Machine-learning estimates, not calculations

{"compound": "monoclinic ZrO2", "space_group": "P21/c", "system": "In on Zr's site next to N on O's site", "method": "ML-estimated HSE06 hybrid DFT", "Eb for Fermi energy at the conduction band edge (> 0 is attractive) [eV]": -0.17}